Machine-learning estimates (not simulated directly):

Crystal  Space group  Method  Mean sound speed [km/s]
orthorhombic B4Co4La  Pnma  ML-r2SCAN  4.35
monoclinic As2OTi6  C2/m  ML-r2SCAN  4.20